Machine-learning estimates, not calculations

* C2/c BiVO4(010) on R-3m GeSb2Te4(0001): estimated r2SCAN+rVV10 ideal work of separation (W_sep) 0.31 J m⁻²